Calculated results with some random noise added

Crystal & Space group & System & Method & Rate-limiting migration barrier (along [0 0 1]) [eV] \\
\hline
HfO2 & Pca21 & Au_i(+3), polar orthorhombic & approximate r2SCAN & 2.12 \\